Machine-learning estimates, not calculations

* F-43m CdTe(111)A on R-3m MgB9N(0001): surrogate r²SCAN+rVV10 work of separation 0.8 J/m²
* Pm-3m YAg(111) on Pm-3m Ti3InN(111): surrogate r²SCAN+rVV10 work of separation 2.5 J/m²
* Bi4Se3(0001) (R-3m)/Cu2GeTe3(101) (Imm2) junction: surrogate r²SCAN+rVV10 work of separation 0.5 J/m²
* Ti(0001)/PbWO4(101) stack: surrogate r²SCAN+rVV10 (remark: this method failed a lab check: a work of adhesion's change between two substrates) work of separation 2.3 J/m²
* PrCuS2(001) (P21/c)/ZrO2(110) (Pca21) junction: surrogate r²SCAN+rVV10 work of separation 1.1 J/m²
* Pd7Se2(100) (P21/c)/Pd(100) (Fm-3m) junction: surrogate r²SCAN+rVV10 work of separation 2.8 J/m²
* Be(10-11) (P63/mmc)/IrGe(011) (Pnma) junction: surrogate r²SCAN+rVV10 work of separation 2.9 J/m²
* Co(100) (Fm-3m)/WO3(001) (P4/nmm) junction: surrogate r²SCAN+rVV10 (remark: this method failed a lab check: work of separation) work of separation 1.2 J/m²
* Pnnm NiSb2(010) on P-62m Pd2Si(11-21): surrogate r²SCAN+rVV10 work of separation 1.5 J/m²
* HfTe3(001) (P21/m)/SnO2(101) (P42/mnm) junction: surrogate r²SCAN+rVV10 (remark: this method failed a lab check: work of separation) work of separation 0.4 J/m²
* HfH2(101) (I4/mmm)/Ru(10-10) (P63/mmc) junction: surrogate r²SCAN+rVV10 work of separation 4.1 J/m²
* SrCaGe(100) (Pnma)/MgBr2(0001) (P-3m1) junction: surrogate r²SCAN+rVV10 work of separation 0.3 J/m²
* GaSb(110) (F-43m)/LiCl(100) (Fm-3m) junction: surrogate r²SCAN+rVV10 work of separation 0.2 J/m²
* Pnnm FeP2(010) on Cmc21 SrBi2Ta2O9(100): surrogate r²SCAN+rVV10 work of separation 1.5 J/m²
* BaAg5(10-10) (P6/mmm)/PtSi(011) (Pnma) junction: surrogate r²SCAN+rVV10 work of separation 2.2 J/m²
* CdCl2(0001) (R-3m)/MgMoO4(110) (C2/m) junction: surrogate r²SCAN+rVV10 work of separation 0.2 J/m²
* Pm-3m Ti3InN(100) on P63/mmc Li3P(0001): surrogate r²SCAN+rVV10 (remark: this method failed a lab check: work of separation) work of separation 1.3 J/m²
* VB(010) (Cmcm)/BaNb4O6(001) (P4/mmm) junction: surrogate r²SCAN+rVV10 work of separation 4.6 J/m²
* MnAs(10-11) (P63/mmc)/Pd(100) (Fm-3m) junction: surrogate r²SCAN+rVV10 work of separation 3.2 J/m²
* Ag2F(10-10) (P-3m1)/InSe(0001) (R3m) junction: surrogate r²SCAN+rVV10 (remark: this method failed a lab check: work of separation) work of separation 0.5 J/m²
* Co(110) (Fm-3m)/ZrSi2(001) (Cmcm) junction: surrogate r²SCAN+rVV10 work of separation 4 J/m²
* RuSb2(110) (Pnnm)/RbHoSe2(10-14) (R-3m) junction: surrogate r²SCAN+rVV10 work of separation 0.5 J/m²
* P-3m1 CaMg2N2(0001) on P42/ncm AuI(001): surrogate r²SCAN+rVV10 work of separation 0.4 J/m²
* Cu(111) (Fm-3m)/Sr2NBr(10-11) (R-3m) junction: surrogate r²SCAN+rVV10 (remark: this method failed a lab check: work of separation) work of separation 0.7 J/m²
* Ta5Si3(110) (I4/mcm)/W(110) (Pm-3n) junction: surrogate r²SCAN+rVV10 work of separation 5.8 J/m²
* Zr5Si3(0001) (P63/mcm)/HoHg(111) (Pm-3m) junction: surrogate r²SCAN+rVV10 work of separation 2.8 J/m²
* RuAs2(001) (Pnnm)/SiC(111)A (F-43m) junction: surrogate r²SCAN+rVV10 work of separation 3.4 J/m²
* RuAl(110) (Pm-3m)/MgTe(10-10) (P63mc) junction: surrogate r²SCAN+rVV10 (remark: this method failed a lab check: work of separation) work of separation 1.2 J/m²
* Ti2N(110) (P42/mnm)/Ni2B(110) (I4/mcm) junction: surrogate r²SCAN+rVV10 work of separation 4.9 J/m²
* ZrPtGe(001) (Pnma)/Sr4As2O(110) (I4/mmm) junction: surrogate r²SCAN+rVV10 (remark: this method failed a lab check: work of separation) work of separation 1.2 J/m²
* Fm-3m Ag(111) on I41/amd Sn(101): surrogate r²SCAN+rVV10 work of separation 1.5 J/m²
* LaSn3(110) (Pm-3m)/SrPd2(111) (Fd-3m) junction: surrogate r²SCAN+rVV10 work of separation 2.1 J/m²